According to ML-DFT-r2SCAN, Mg2Zn5Te5SeS4 (space group C2) has an εs of 11.
According to ML-DFT-r2SCAN, NiSnO3 (space group R3c) has an εs of 11.
According to ML-DFT-r2SCAN, Fr3Na21Ta8O32 (space group Cmm2) has an εs of 8.
According to ML-r²SCANh, MgCdP2O7 (space group C2) has an εs of 8.
According to ML-r²SCAN and r²SCAN+rVV10, Ca3Mg3Zn2Hg2S10 (space group P1) has an εs of 10.
At the ML-DFT-r2SCAN level, Gd2SiO4Te (space group Pbcm) shows an εs of 20.
At the ML-DFT-r2SCAN level, ErBO3 (space group R-3c) shows an εs of 12.
According to ML-r²SCANh, ordered CdTe0.4Se0.2S0.4 (space group P21) has an εs of 10.